# Neural-network predictions for known or invented materials (not first-principles results)

When a single molybdenum impurity atom in fcc copper is calculated with ML-r²SCAN, the enthalpy of solution from the pure element is 2.0 eV.

We ran ML-r²SCAN on In2ScO3N [R3m] and found that its estimated energy band gap is 1.4 eV.

We ran ML-r²SCAN+rVV10 on W3MoSe4S4 [P3m1] and found that its bulk modulus B is 56 GPa.

When SrY28Ta3Sb21O11 [P-1] is calculated with ML-r²SCAN, the estimated energy band gap is 0.0 eV.